Crystal, Symmetry, Case, Method, Surface energy [J/m2]
CsPa3O8, R-3m, (10-14) face, ML-DFT (r2SCAN), 0.66
M-fergusonite erbium niobate, -, (111) face, ML-r²SCAN+rVV10, 1.41
strontium hafnium selenide, Pnma, (110) face, ML-DFT (r2SCAN), 0.54
ZnCd, Pm-3m, (100) face, ML-DFT (r2SCAN), 0.58
KIn5CuAgSe10, P-6m2, (10-12) face, ML-r²SCAN+rVV10, 0.42
NaSr4O4F, I4/m, (110) face, ML-DFT (PBEsol), 0.65
LaNi5Si, P63/mmc, (10-10) face, ML-DFT (r2SCAN), 1.74
Pd2Bi, P63/mmc, (10-11) face, ML-DFT (r2SCAN), 0.81
K3YOs2O9, P-3m1, (10-13) face, ML-DFT (PBEsol), 0.93
CeMo2, Fd-3m, (100) face, ML-DFT (r2SCAN), 1.88
Pb2AsI7, P-1, (010) surface, ML-r²SCAN+rVV10, 0.17
AuSi5, P3112, (2-1-12) face, ML-DFT (r2SCAN), 1.07